Values estimated by a neural network for known or invented materials:

We ran ML-HSE06 + spin-orbit coupling on In0.75Ga0.25As0.5625P0.4375/In0.4375Al0.5625As0.1875Sb0.8125 on GaP0.1875Sb0.8125(001) (remark: this method failed a lab check) and found that its VBM of In0.75Ga0.25As0.5625P0.4375 relative to In0.4375Al0.5625As0.1875Sb0.8125 is -0.61 eV.
We ran ML-HSE06 + spin-orbit coupling on an In0.75Ga0.25As0.5625P0.4375/Zn0.375Cd0.25Mg0.375S0.125Se0.875 heterostructure, strained to GaSb (001) (remark: this method failed a lab check) and found that its VBM of In0.75Ga0.25As0.5625P0.4375 relative to Zn0.375Cd0.25Mg0.375S0.125Se0.875 is 0.95 eV.
We ran ML-HSE06 + spin-orbit coupling on an In0.1875Al0.8125As0.875Sb0.125/Zn0.5Mg0.5S0.5Se0.5 heterostructure, strained to GaAs (110) (remark: this method failed a lab check) and found that its VBM of In0.1875Al0.8125As0.875Sb0.125 relative to Zn0.5Mg0.5S0.5Se0.5 is 1.76 eV.
When a Ge/InAlAs (In fraction 0.375) heterostructure, strained to InP (001) is calculated with ML-HSE06 + spin-orbit coupling (remark: this method failed a lab check), the VBM of Ge relative to In0.375Al0.625As is 0.97 eV.